compound & symmetry & system & functional & defect formation energy [eV] \\
\hline
NiPbS3 & #161 & neutral S vacancy (V(S)), under sulfur-rich conditions & ML-r²SCAN & 0.73 \\
HfBa2O6 & #60 & neutral O vacancy (V(O)), under oxygen-rich conditions & ML-r²SCAN & 0.72 \\
Mg3Si5As6 & #146 & neutral As vacancy (V(As)), under arsenic-rich conditions & ML-r²SCAN & 2.69 \\
Ti2WRu3 & Cmmm & neutral W vacancy, W-rich & ML-r²SCAN & 0.81 \\
Pd3Ta & #187 & neutral Ta vacancy (V(Ta)), under tantalum-rich conditions & ML-r²SCAN & 2.22 \\
Sr3Ca2Si2N6 & C2/c & neutral N vacancy, N-rich & ML-r²SCAN & 3.86 \\
VAl2Ta3As4O20 & #51 & neutral O vacancy (Vac(O)), under oxygen-rich conditions & ML-r²SCAN & 3.01 \\
ZrZnK2SeS3 & #8 & neutral K vacancy (V(K)), under potassium-rich conditions & ML-r²SCAN & 3.34 \\
Ca3GeO5 & #130 & neutral Ca vacancy (V(Ca)), under calcium-rich conditions & ML-r²SCAN & 8.47 \\
Ba6Mg2Tl2Au & P-43m & neutral Mg vacancy, Mg-rich & ML-r²SCAN & 0.17 \\
Al2Sr2O5 & #46 & neutral O vacancy (V(O)), under oxygen-rich conditions & ML-r²SCAN & 6.19 \\
Be2UBa2As4 & #12 & neutral As vacancy (V(As)), under arsenic-rich conditions & ML-r²SCAN & 3.10 \\